Estimates, from a fitted model

For each compound: ML-estimated band gap [eV]; ML-estimated characteristic Debye temperature [kelvin]
Ba2CaMn3O9W: 2.35 385
Bi2Cl9K3: 3.07 167
SrAgSbSe4: 1.44 179
Ce3CuGeS7: 2.18 291
Cl3RbSn: 3.45 161
InIrO6Pb2: 0.40 295
Fe2O6S (space group Pca21): 2.40 473
Ga4Ti(SeO)4: 1.28 284